Within ML-r2SCAN meta-GGA, a-Fe-B-Al (18 at.% B and 10 at.% Al, balance Fe) (remark: a learned potential made the glass) is found to have a formation energy of -0.01 eV/atom.
Within ML-r²SCAN+rVV10, melt-quenched amorphous S-Ga-Ge (22 at.% Ga and 6 at.% Ge, balance S) (remark: a learned potential made the glass) is found to have a formation energy of -0.35 eV/atom.
melt-quenched amorphous Si0.621N0.379:H (5 at.% H, mass density 2.726 g cm⁻³) was studied in ML-r²SCAN+rVV10 (remark: a learned potential made the glass), where its formation energy equals -0.52 eV/atom.
melt-quenched amorphous As-Te-Sb-Se (30 at.% Te, 24 at.% Sb and 7 at.% Se, balance As) was studied in ML-r²SCAN+rVV10 (remark: a learned potential made the glass), where its formation energy equals 0.07 eV/atom.
Within ML-r²SCAN+rVV10, amorphous Zn70Ge21Ga9 oxide (remark: a learned potential made the glass) is found to have a formation energy of -1.66 eV/atom.
Within ML-r²SCAN+rVV10, amorphous La55Mg28Hf17 oxide (remark: a learned potential made the glass) is found to have a formation energy of -3.50 eV/atom.
melt-quenched amorphous Se-Te-Nb-As (26 at.% Te, 16 at.% Nb and 6 at.% As, balance Se) was studied in ML-r²SCAN+rVV10 (remark: a learned potential made the glass), where its formation energy equals -0.26 eV/atom.
amorphous H43Hf23Ge21O13 at 2.413 g/cm³ was studied in ML-r²SCAN+rVV10 (remark: a learned potential made the glass), where its formation energy equals -0.79 eV/atom.
melt-quenched amorphous Te-Ti-O (cation ratio Te:Ti = 74:26) was studied in ML-r²SCAN+rVV10 (remark: a learned potential made the glass), where its formation energy equals -1.64 eV/atom.
Within ML-r²SCAN+rVV10, melt-quenched amorphous C-N-Al-H (22 at.% N, 11 at.% Al and 3 at.% H, balance C, mass density 2.664 g cm⁻³) (remark: a learned potential made the glass) is found to have a formation energy of -0.01 eV/atom.
melt-quenched amorphous Zn-Mg-O (cation ratio Zn:Mg = 67:33) was studied in ML-r²SCAN+rVV10 (remark: a learned potential made the glass), where its formation energy equals -1.93 eV/atom.
melt-quenched amorphous SiAlCaON (21.2 at.% Si, 13 at.% Al, 9.1 at.% Ca, 28.4 at.% O and 28.4 at.% N) was studied in ML-r²SCAN+rVV10 (remark: a learned potential made the glass), where its formation energy equals -2.17 eV/atom.
melt-quenched amorphous Y-Ti-H (19 at.% Ti and 8 at.% H, balance Y, mass density 2.640 g cm⁻³) was studied in ML-r²SCAN+rVV10 (remark: a learned potential made the glass), where its formation energy equals 0.14 eV/atom.
Within ML-r²SCAN+rVV10, melt-quenched amorphous Ga-Se-In (5 at.% Se and 5 at.% In, balance Ga) (remark: a learned potential made the glass) is found to have a formation energy of 0.04 eV/atom.
melt-quenched amorphous boron silicon lanthanum oxide (Si/(B+Si+La) = 0.29, La/(B+Si+La) = 0.18) was studied in ML-r²SCAN+rVV10 (remark: a learned potential made the glass), where its formation energy equals -2.91 eV/atom.
Within ML-r²SCAN+rVV10, a-Mg-C (12 at.% C, balance Mg, mass density 2.389 g cm⁻³) (remark: a learned potential made the glass) is found to have a formation energy of 0.22 eV/atom.
melt-quenched amorphous CuSi was studied in ML-r2SCAN meta-GGA (remark: a learned potential made the glass), where its formation energy equals 0.15 eV/atom.
melt-quenched amorphous Ti-Hf-O (cation ratio Ti:Hf = 52:48) was studied in ML-r²SCAN+rVV10 (remark: a learned potential made the glass), where its formation energy equals -3.51 eV/atom.
Within ML-r2SCAN meta-GGA, a-Co-B-Ga-Ti (25 at.% B, 17 at.% Ga and 16 at.% Ti, balance Co) (remark: a learned potential made the glass) is found to have a formation energy of -0.21 eV/atom.
melt-quenched amorphous bismuth zinc tantalum oxide (Zn/(Bi+Zn+Ta) = 0.29, Ta/(Bi+Zn+Ta) = 0.18) was studied in ML-r²SCAN+rVV10 (remark: a learned potential made the glass), where its formation energy equals -1.80 eV/atom.
Within ML-r²SCAN+rVV10, melt-quenched amorphous titanium germanium lanthanum aluminum oxide (Ge/(Ti+Ge+La+Al) = 0.44, La/(Ti+Ge+La+Al) = 0.06, Al/(Ti+Ge+La+Al) = 0.05) (remark: a learned potential made the glass) is found to have a formation energy of -2.61 eV/atom.
Within ML-r²SCAN+rVV10, melt-quenched amorphous Te-Ge-Ga (18 at.% Ge and 10 at.% Ga, balance Te) (remark: a learned potential made the glass) is found to have a formation energy of -0.02 eV/atom.
Within ML-r²SCAN+rVV10, melt-quenched amorphous tantalum silicon aluminum lanthanum oxide (Si/(Ta+Si+Al+La) = 0.36, Al/(Ta+Si+Al+La) = 0.08, La/(Ta+Si+Al+La) = 0.03) (remark: a learned potential made the glass) is found to have a formation energy of -3.03 eV/atom.
Within ML-r²SCAN+rVV10, melt-quenched amorphous Al-Bi-O (cation ratio Al:Bi = 59:41) (remark: a learned potential made the glass) is found to have a formation energy of -2.44 eV/atom.
Within ML-r²SCAN+rVV10, melt-quenched amorphous As-S-Ga (33 at.% S and 25 at.% Ga, balance As) (remark: a learned potential made the glass) is found to have a formation energy of -0.30 eV/atom.
melt-quenched amorphous Ge/Zr-doped SnO2 (19 cation % Ge and 5 cation % Zr) was studied in ML-r²SCAN+rVV10 (remark: a learned potential made the glass), where its formation energy equals -1.80 eV/atom.
Within ML-r2SCAN meta-GGA, a-Ta-Fe-Hf (21 at.% Fe and 3 at.% Hf, balance Ta) (remark: a learned potential made the glass) is found to have a formation energy of 0.16 eV/atom.
melt-quenched amorphous Si3N (mass density 2.248 g cm⁻³) was studied in ML-r²SCAN+rVV10 (remark: a learned potential made the glass), where its formation energy equals -0.21 eV/atom.
Within ML-r²SCAN+rVV10, melt-quenched amorphous Co-H (26 at.% H, balance Co, mass density 2.608 g cm⁻³) (remark: a learned potential made the glass) is found to have a formation energy of 0.33 eV/atom.
melt-quenched amorphous Te-Sb-Se-Ge (36 at.% Sb, 10 at.% Se and 6 at.% Ge, balance Te) was studied in ML-r²SCAN+rVV10 (remark: a learned potential made the glass), where its formation energy equals -0.01 eV/atom.
Within ML-r²SCAN+rVV10, melt-quenched amorphous Zr-C-H-O (16 at.% C, 11 at.% H and 6 at.% O, balance Zr, mass density 1.994 g cm⁻³) (remark: a learned potential made the glass) is found to have a formation energy of -0.57 eV/atom.
amorphous In63Sn22Si9Hf6 oxide was studied in ML-r²SCAN+rVV10 (remark: a learned potential made the glass), where its formation energy equals -2.02 eV/atom.